Estimates, from a fitted model

Table. ML-estimated bandgap [eV].
CsErSnS4 is 2.64
CdGe$_2$Ni$_3$O$_8$ is 3.27
Si0.1MoW0.9S4 is 2.02
PbMo$_{0.83}$W$_{0.17}$O$_4$ is 3.46
AgGaO$_4$Zn$_2$ is 2.26
Sn$_{0.9}$Ta$_{0.1}$O$_2$ is 4.08
Cl$_6$Na$_3$Nd is 6.03
Ag$_2$GeS$_4$Zn is 2.54